Machine-learning estimates, not calculations

According to ML-predicted HSE06, F on O's site next to Sn on Hf's site in o-HfO2 (Pca21) (remark: shallow levels aren't counted) has a E(+1/-1) − E_VBM of 4.32 eV.
According to ML-predicted HSE06, the Cl_O-W_Zr pair in baddeleyite (ZrO2) (remark: shallow levels aren't counted) has a ε(-2/-3) referenced to the valence band edge of 5.17 eV.
According to ML-predicted HSE06, the Nb_Ga-Be_i pair in monoclinic Ga2O3 (remark: shallow levels aren't counted) has a transition level above valence band (+2/0) of 3.99 eV.
According to ML-predicted HSE06, one Na atom in an interstitial position with an interstitial Fe atom as its nearest neighbour in diamond cubic Si (Fd-3m) (remark: shallow levels aren't counted) has a +2/+1 level relative to the VBM of 0.33 eV.
According to ML-predicted HSE06, Ga on Al's site next to interstitial Ni in α-Al2O3 (remark: shallow levels aren't counted) has a ε(+3/+2) above the valence band maximum of 0.8 eV.
At the ML-estimated HSE06 level, substitutional fluorine on the nitrogen sublattice next to lanthanum substituting for silicon in sinoite (Si2N2O) (remark: shallow levels aren't counted) shows a position of the +1/-1 level above the VBM of 3.71 eV.
According to ML-predicted HSE06, a N_i interstitial beside sodium on the aluminum site in wurtzite AlN (remark: shallow levels aren't counted) has a thermodynamic +2/+1 level above the valence band of 0.84 eV.
At the estimated HSE06 level, the Cu_C-Ge_C pair in C (Fd-3m) (remark: shallow levels aren't counted) shows a E(-1/-2) − E_VBM of 5.08 eV.
At the surrogate HSE06 level, the Cu_In substitutional defect adjacent to Sn at a site normally held by In in bixbyite In2O3 (remark: shallow levels aren't counted) shows a ε(0/-1) referenced to the valence band edge of 1.49 eV.
According to ML-HSE06, the 1NN complex of one B atom in place of a host Ga atom with the C_i defect in zinc-blende GaAs (remark: shallow levels aren't counted) has a (+2/+1) level measured from the valence band maximum of 0.11 eV.
According to ML-HSE06, Pd on Si's site next to interstitial Na in 4H-SiC (P63mc) (remark: shallow levels aren't counted) has a ε(+1/0) − E_V of 0.66 eV.
According to estimated HSE06, one W atom in place of a host Ti atom with Ti at an interstitial site as its nearest neighbour in rutile TiO2 (remark: shallow levels aren't counted) has a location of ε(+4/+3) above the valence band edge of 2.74 eV.